Estimates, from a fitted model

Columns: ML-estimated E_g [electron volts]; ML-estimated high-frequency dielectric constant; ML-estimated volume modulus [GPa]
GaAs0.9Bi0.1 0.8 12.6 73
Fe3Ga2Zr6Ca4O22 2.4 4.20 164
Al0.42Ga0.58As 2.0 9.6 76
Dy3Al0.5Si0.2Ge0.8S7 2.6 6.3 73
Sn2SbS1.27I3Se0.73 1.6 8.8 20.7
CoLi2Si3S8 2.6 4.73 34.5
Er0.94Y0.06AgS2 2.4 6.4 66
Hg3Br2O8 3.6 3.86 36.0
IrO1.7Te0.3 [P42/mnm] 1.3 8.4 224
YKSiS4 3.6 4.55 28.2
Bi3Ag2GdBa2S9 1.3 9.2 48.1
Zn1.435Mn0.98Cu0.615Sn0.99Se4 1.4 8.3 49.4
PNaSe2O7 [Cmcm] 5.2 3.10 35.9
SrAuI5O15 2.5 4.01 32.5
Li2NaAs 1.8 6.4 30.7
EuKSe2 1.5 5.8 37.9
Gd0.8Bi0.2FeO3 2.1 5.6 173
Rb3B6S4BrF12 5.7 2.22 15.0
Ba1.9Cd0.1SmInSe5 2.3 6.1 43.7
TbKSe2 [R-3m] 3.0 5.0 39.2
Ag10Cd2P4S13 [I-43m] 2.3 6.3 47.3
Lu1.9La0.1O3 5.7 3.63 155
Mg0.95Cu0.05F2 6.6 1.78 99
SmKGeS4 3.1 4.90 26.9
MnBr2O6 2.6 4.16 21.5
Mo3NaCsO10 3.4 3.55 32.3
Ag9Bi9O19Pb 2.3 6.2 55
Ag2FeGeSe4 [Pmn21] 1.3 8.8 51
CaCuC0.8924Ge0.0776O0.94 2.1 5.9 74
ZnYCsS3 3.3 4.54 31.3
Al5HS8 3.7 5.4 63
Ba0.25Al2Pb0.75S4 [Cccm] 2.9 5.7 33.0